Within ML-r²SCAN, melt-quenched amorphous Fe<sub>51</sub>W<sub>26</sub>Zr<sub>13</sub>Ir<sub>10</sub> (at.%) (remark: a learned potential made the glass) is found to have a formation energy of 0.14 eV/atom.

a (001)-oriented NaCuMgTe<sub>2</sub> surface (Pnma) was studied in ML-r²SCAN, where its surface energy equals 0.26 J/m2.

Within ML-r²SCAN, La<sub>2</sub>OS<sub>2</sub> (Cmc2<sub>1</sub>) is found to have an electronic permittivity by r2SCAN of 5.63.

a (110)-oriented Ca<sub>2</sub>AgSn<sub>5</sub> surface (I-42m) was studied in ML-r²SCAN, where its work function equals 3.80 eV.

BaCaGeTe<sub>4</sub> (I-4) was studied in ML-r2SCAN+rVV10, where its hole mass equals 0.63 m_e.

the junction between Ge and In<sub>0.75</sub>Al<sub>0.25</sub>As<sub>0.0625</sub>P<sub>0.9375</sub> on Si<sub>0.25</sub>Ge<sub>0.75</sub>(001) was studied in ML-HSE06+SOC (remark: this method failed a lab check), where its hole barrier from the first layer into the second equals 0.98 eV.

Ge<sub>7</sub>SiO<sub>16</sub> (Fmmm) was studied in ML-r2SCANh, where its static dielectric constant equals 12.8.

a (111)-oriented Sr<sub>6</sub>Si<sub>2</sub>S<sub>9</sub>Te surface (Fm-3m) was studied in ML-r²SCAN, where its surface energy equals 0.59 J/m2.

Within ML-r²SCAN, Tl<sub>3</sub>Sn<sub>2</sub>ClF<sub>6</sub> (R-3c) is found to have an electronic permittivity of 3.84.

Sc<sub>5</sub>AuPd<sub>4</sub> (Pmmm) was studied in ML-r²SCAN, where its plasma frequency equals 5.89 eV.

Within ML-r2SCAN+rVV10, the Pt(111)/TaN-terminated Ta<sub>2</sub>N(−12−11) interface (remark: this method failed a lab check) is found to have a work of separation of 5.07 J/m².

The (001) surface of ZnPtCuSn2 (I-4m2) was studied in ML-r²SCAN, where its work function equals 4.32 eV.